These calculated values have been blurred a little, so none is exact

zinc-blende GaAs (F-43m), substitutional Ga on the As sublattice paired with Sn at a Ga site; approximate HSE06 (remark: Ga_As–Sn_Ga(0) can rearrange into a lower defect); binding energy of the neutral pair 1.77 eV